Predictions of a model fitted to DFT for known or invented materials (not first-principles results):

Calculations on a Pr₀.₉Ga₀.₁O₁.₅/monolayer MoS₂ gate stack with ML-r2SCAN with hybrid band edges (remark: a learned potential made the glass; this method failed a lab check; 4f levels left out) yield a conduction-band offset ΔEc (Pr₀.₉Ga₀.₁O₁.₅ relative to MoS₂) of 3.49 eV.
With ML-r2SCAN with hybrid band edges, we obtain for amorphous Sr0.8Hf0.2O1.2 on Si (remark: a learned potential made the glass; this method failed a lab check) a conduction-band offset ΔEc (Sr₀.₈Hf₀.₂O₁.₂ relative to Si) of 1.10 eV.
Calculations on amorphous Zr0.8Ti0.2O2 on 4H-SiC with ML-r2SCAN with hybrid band edges (remark: a learned potential made the glass; this method failed a lab check) yield a conduction-band offset ΔEc (Zr₀.₈Ti₀.₂O₂ relative to 4H-SiC) of 0.05 eV.
Calculations on a BScSe₃/GaN gate stack with ML-r2SCAN with hybrid band edges (remark: a learned potential made the glass; this method failed a lab check) yield a conduction-band offset ΔEc (BScSe₃ relative to GaN) of 1.47 eV.
Calculations on a Ta₂Ge₂O₇/monolayer WSe₂ gate stack with ML-r2SCAN with hybrid band edges (remark: a learned potential made the glass; this method failed a lab check) yield a conduction-band offset ΔEc (Ta₂Ge₂O₇ relative to WSe₂) of 0.49 eV.
With ML-r2SCAN with hybrid band edges, we obtain for a Hf₀.₇Ga₀.₃O₁.₈₅/InGaAs₂ gate stack (remark: a learned potential made the glass; this method failed a lab check) a conduction-band offset ΔEc (Hf₀.₇Ga₀.₃O₁.₈₅ relative to InGaAs₂) of 2.52 eV.
Calculations on a Ho₀.₇Ti₀.₃O₁.₂N₀.₃/monolayer MoSe₂ gate stack with ML-r2SCAN with hybrid band edges (remark: a learned potential made the glass; this method failed a lab check; 4f levels left out) yield a conduction-band offset ΔEc (Ho₀.₇Ti₀.₃O₁.₂N₀.₃ relative to MoSe₂) of 2.25 eV.
Calculations on a Ti₀.₉B₀.₁O₁.₉₅/4H-SiC gate stack with ML-r2SCAN with hybrid band edges (remark: a learned potential made the glass; this method failed a lab check) yield a conduction-band offset ΔEc (Ti₀.₉B₀.₁O₁.₉₅ relative to 4H-SiC) of -0.33 eV.
With ML-r2SCAN with hybrid band edges, we obtain for an Al₀.₅Ba₀.₅O₁.₀₇N₀.₁₂/Si gate stack (remark: a learned potential made the glass; this method failed a lab check) a conduction-band offset ΔEc (Al₀.₅Ba₀.₅O₁.₀₇N₀.₁₂ relative to Si) of 1.31 eV.
With ML-r2SCAN with hybrid band edges, we obtain for a Sr₀.₇Si₀.₃O₁.₃/InGaAs₂ gate stack (remark: a learned potential made the glass; this method failed a lab check) a conduction-band offset ΔEc (Sr₀.₇Si₀.₃O₁.₃ relative to InGaAs₂) of 2.75 eV.
Calculations on amorphous Sc0.7Mg0.3O1.35 on Ge with ML-r2SCAN with hybrid band edges (remark: a learned potential made the glass; this method failed a lab check) yield a conduction-band offset ΔEc (Sc₀.₇Mg₀.₃O₁.₃₅ relative to Ge) of 2.75 eV.
With ML-r2SCAN with hybrid band edges, we obtain for an Al₀.₈La₀.₂O₁.₅/monolayer WS₂ gate stack (remark: a learned potential made the glass; this method failed a lab check) a conduction-band offset ΔEc (Al₀.₈La₀.₂O₁.₅ relative to WS₂) of 2.43 eV.